Q: What does ML-r2SCAN+U shifted to the HSE06 gap give for InV2F10 (Pc)?
A: The optical anisotropy Δn in the long-wavelength limit is 0.06.

Q: What does ML-r2SCAN shifted to the HSE06 gap give for Ra2SrF6 (Immm)?
A: The optical anisotropy Δn in the long-wavelength limit is 0.0010.

Q: What does ML-r2SCAN+rVV10 shifted to the HSE06 gap give for triclinic C24H32I6N4Pb (P-1)?
A: The optical anisotropy Δn in the long-wavelength limit is 0.24.

Task: estimate the ML-r2SCAN+rVV10 shifted to the HSE06 gap result for tetragonal Ag2LiTaSe4 (P-42m).
Answer: optical anisotropy Δn in the long-wavelength limit 0.04